Within ML-r2SCAN+rVV10 shifted to the HSE06 gap, Se<sub>15</sub>H<sub>14</sub>F<sub>2</sub>O<sub>3</sub>S (space group P-1, triclinic) is found to have a n at 589 nm of 2.45.